Crystal & Space group & System & Method & Remark & Result \\
\hline
amorphous Fe$_{58}$Mg$_{23}$Sc$_{19}$ & - & - & ML-r2SCAN & a learned potential made the glass & formation energy 0.1 eV/atom \\
ZnO(0001) with a ScAg$_{4}$ overlayer & - & - & ML-r2SCAN & - & interface energy -1.7 J/m² \\
Ti$_{3}$V$_{5}$Mo$_{5}$Ir$_{5}$Pt$_{2}$(11$\bar{2}$3) & R3m & - & ML-r2SCAN & - & surface energy 2.9 J/m² \\
BiClO$_{3}$(10$\bar{1}$7) & R$\bar{3}$ & from the bulk band edges & ML-HSE06 & - & ionization potential 7.0 eV \\
Li$_{2}$VF$_{6}$ & P2/m & Vac$_{\mathrm{F}}$ & ML-DD-RSH-CAM & further charges may be stable & transition level above valence band (0/-1) 5.7 eV \\
Cr5Ta3N4 & P4mm & (001) surface & ML-r2SCAN & - & surface energy 1.6 J/m² \\
amorphous Si$_{0.5}$Y$_{0.29}$Sc$_{0.17}$Ti$_{0.04}$O$_{1.377}$N$_{0.262}$ & - & - & an ML model of a learned potential & - & density 3.6 g/cm³ \\
Bi4Se5S & C2/m & - & ML-r2SCAN+rVV10 & - & estimated band gap 0.3 eV \\